melt-quenched amorphous silicon strontium yttrium titanium oxide (Sr/(Si+Sr+Y+Ti) = 0.26, Y/(Si+Sr+Y+Ti) = 0.26, Ti/(Si+Sr+Y+Ti) = 0.06) was studied in ML-r2SCAN (remark: a learned potential made the glass), where its energy of formation (E_form) equals -3.32 eV/atom. Within ML-r2SCAN, amorphous Si63La25Al12 oxynitride with 40% N (remark: a learned potential made the glass) is found to have an energy of formation (E_form) of -2.37 eV/atom.